Machine-learning estimates, not calculations

film of tetragonal TaAs(001) on rhombohedral Ba$_{2}$PCl(0001) by estimated r²SCAN+rVV10 (remark: this method failed a lab check: work of separation) → interfacial work of separation 0.9 J m-2
film of cubic TiW(110) [bcc (110)] on cubic GaN(110) by estimated r²SCAN+rVV10 (remark: this method failed a lab check: work of separation) → interfacial work of separation 3.9 J m-2
P63/mmc Hf2S(0001) on P6/mmm AlB2(10-12) by estimated r²SCAN+rVV10 → interfacial work of separation 4 J m-2
film of monoclinic ZrTe$_{3}$(001) on L12 ThRh$_{3}$(111) by estimated r²SCAN+rVV10 → interfacial work of separation 1.8 J m-2